Calculated results with some random noise added

| Crystal | Space group | System | Theory | Binding energy E_b (Fermi energy at mid-gap, energy cost of separating the pair) [eV] |
|---|---|---|---|---|
| monoclinic HfO2 | P21/c | (La_Hf–W_Hf) defect complex | approximate hybrid DFT (HSE06) | 0.86 |